Estimates, from a fitted model

Each compound, then its ML-estimated maximum zone-centre phonon frequency [cm⁻¹]
Rb2Ag0.4Na0.6BiCl6 | 290
potassium copper bromide (KCuBr3) (C2221) | 230
Ca6Ga2O14Y2Zr | 740
rubidium iron arsenide (RbFeAs) | 290
AuGe2Li | 340
H1.996Na0.004O2 | 3000
barium europium hafnium oxide (Ba0.5Eu0.5HfO3) | 700
As3Mn3NbO | 460
AsO4Ta | 960
CGaK2NaO5 | 1400
HoISe | 200
ClHHg | 1600
CoH2Se2 (P-3m1) | 2100
Ba3NaO6Sb | 660
dysprosium aluminum oxide (Dy3Al5O12) | 870
O8Rb3V | 900